- CsPrO2 (P63/mmc): ML-r²SCAN (remark: 4f levels left out) estimated slope of Eg versus the natural logarithm of volume 0.18 eV
- LaSiSb (No. 63): ML-r²SCAN interband contribution to ε2 at 1.25 eV 15.6
- Sr5Ru (No. 12): ML-r²SCAN average volume per atom 44.4 Å³ per atom
- Zr2Ni3Si (No. 166): ML-r²SCAN interband contribution to ε2 at 1 eV 43.8
- Sc2Ag5SbB2 (No. 127): ML-r²SCAN C11 160 GPa
- YMgZn2In4 (No. 38): ML-r²SCAN lowest bulk plasmon energy 12.1 eV
- NbCu2 (No. 139): ML-r²SCAN reflectance at a wavelength of 550 nm 54.9 %
- Ra2InVO6 (No. 225): ML-r2SCAN + SOC spin splitting of the conduction band 0.0 meV
- Sm2CoCu3Sc4 (No. 115): ML-r²SCAN root mean square (RMS) electron velocity on the Fermi surface 2.32 ×10⁵ m/s
- Cs2CaI3Br (No. 71): ML-r2SCAN + SOC r2SCAN band gap with spin-orbit coupling 4.36 eV
- LiV3NiBi4O15 (No. 187): ML-r2SCAN+U average volume per atom 13.4 Å³ per atom
- Sc12C5O (No. 12): ML-r²SCAN magnetic moment per atom 0.007 μB/atom